compound  space group  theory  formation enthalpy [eV atom⁻¹]
Sr₂SeS₆  P-1, triclinic  ML-r2SCAN+rVV10  -1.1
Er₃Pd₇P₄  C2/m, monoclinic  ML-r2SCAN  -1.1
ZnPtTaGe₆  P4₂nm, tetragonal  ML-r2SCAN  -0.1
TaS  P2₁/m, monoclinic  ML-r2SCAN+rVV10  -0.9
CsNa₂TlTiO₄  P-1, triclinic  ML-r2SCAN+rVV10  -2.1
Fe3CoIrCuInSb2  Pm  ML-r2SCAN  0.0
LaFe₆Pd₂TlBi₂₄  Fd-3, cubic  ML-PBEsol  0.0
NbTeS  P-3m1, trigonal  ML-r2SCAN+D4  -0.9